Estimates for ideal, clean interfaces

Q: What does ML-r2SCAN+rVV10 give for a film of cubic Y<sub>2</sub>C<sub>3</sub>(110) on orthorhombic LaYO<sub>3</sub>(100) (remark: this method failed a lab check: work of separation)?
A: The ideal work of separation (W<sub>sep</sub>) is 1.78 J/m2.

Task: estimate the ML-r2SCAN+rVV10 result for I41md TaP(101) on P-3m1 SiTe2(0001).
Answer: ideal work of separation (W<sub>sep</sub>) 1.3 J/m2

Task: estimate the ML-r2SCAN+rVV10 result for a film of tetragonal LaOCl(001) on monoclinic BiVO<sub>4</sub>(010).
Answer: ideal work of separation (W<sub>sep</sub>) 0.29 J/m2

Task: estimate the ML-r2SCAN+rVV10 result for a film of orthorhombic Nb<sub>3</sub>B<sub>4</sub>(001) on cubic Pt(111).
Answer: ideal work of separation (W<sub>sep</sub>) 5.43 J/m2